Values estimated by a neural network for known or invented materials:

Mg2Te5 in Cmc21 / ML-r2SCAN+SOC / conduction-band spin-splitting coefficient α: 0.4417 eV Å
TiVAl in Imma / ML-r2SCAN meta-GGA / inverse volume compressibility: 115 GPa
Zr2RhGa in P21/m, (001) surface / ML-r2SCAN meta-GGA / scalar surface stress ½ Tr f (positive if tensile): 1.20 N/m
LiMgInNb4N7 in R3m / ML-r2SCAN meta-GGA / total magnetic moment per atom: 0.000 μ_B/atom
CaMoRuP2 in I-4m2 / ML-r2SCAN meta-GGA / elastic modulus c33: 131 GPa
Na2LaAcO4 in P2/m / ML-r2SCAN+rVV10 shifted to the HSE06 gap / double refraction for 589 nm light: 0.106
Hf3SnN in Cmcm / ML-r2SCAN meta-GGA (remark: probably metallic, and in good metals electrons carry most of the heat) / theoretical minimum κL: 0.763 W/mK
Cu4MnSeSn2S8 in P-42m / ML-r2SCAN meta-GGA / αe: 0.182
body-centered tetragonal In (001)/rhombohedral Bi2Te2Se (0001) / ML-r2SCAN+rVV10 with HSE06 band edges (remark: this method failed a lab check) / p-type barrier height: 1.08 eV
Ta4Ti8Co3Pt3 in P4/mcc / ML-r2SCAN meta-GGA / electronic density of states N(EF) with SO coupling: 0.69 per eV per atom
ordered Rb1.5Li1.5PO4 in P21 / ML-HSE06 hybrid DFT / reflectivity below the band gap: 0.0444
KSbH2Cl8 in C2/m / ML-HSE06 hybrid DFT / predicted SOC-corrected minimum direct gap: 3.42 eV